{"compound": "ZnSrSe₂", "space_group": "P4/nmm", "system": "for T = 300 K", "method": "ML-r2SCAN", "lattice thermal conductivity (c) [W/(m K)]": 1.33}
{"compound": "Cu₂YO₄", "space_group": "C2/c", "system": "for T = 300 K", "method": "ML-r2SCAN", "lattice thermal conductivity (c) [W/(m K)]": 18.2}
{"compound": "VGaO₄", "space_group": "Pc", "system": "for T = 300 K", "method": "ML-r2SCAN", "lattice thermal conductivity (c) [W/(m K)]": 2.50}
{"compound": "BaMn2IrSi2O9", "space_group": "C2", "system": "at 300 K", "method": "ML-r²SCAN+U", "lattice thermal conductivity (c) [W/(m K)]": 1.72}